# Approximate values from a learned model for materials that may not exist

Calculations on SnO₂–ZrO₂–In₂O₃ glass (64.1 mol% SnO₂, 27.2 mol% ZrO₂, 8.7 mol% In₂O₃) with ML-r2SCAN+rVV10 (remark: a learned potential made the glass) yield a volumetric mass density of 6.32 g/cm^3. With ML-r2SCAN+rVV10, we obtain for amorphous In24Ga24Ge7Ta45 (remark: a learned potential made the glass) a volumetric mass density of 11.39 g/cm^3. With ML-r2SCAN+rVV10, we obtain for S₆₂Te₂₂In₉Se₇ glass (remark: a learned potential made the glass) a volumetric mass density of 3.75 g/cm^3. With ML-r2SCAN+rVV10, we obtain for Se₈₀Zn₁₆Te₄ glass (remark: a learned potential made the glass) a volumetric mass density of 4.50 g/cm^3. Calculations on Se₇₄Si₁₃S₁₃ glass with ML-r2SCAN+rVV10 (remark: a learned potential made the glass) yield a volumetric mass density of 3.59 g/cm^3. Calculations on amorphous In59Sn28W13 oxide with ML-r2SCAN+rVV10 (remark: a learned potential made the glass) yield a volumetric mass density of 6.85 g/cm^3. With ML-r2SCAN+rVV10, we obtain for Al₀.₄₄La₀.₃₃Hf₀.₂₃O₀.₇₁N₀.₆ glass (remark: a learned potential made the glass) a volumetric mass density of 6.01 g/cm^3. Calculations on amorphous La39Hf34Zr27 oxynitride with 38% N with ML-r2SCAN+rVV10 (remark: a learned potential made the glass) yield a volumetric mass density of 7.11 g/cm^3.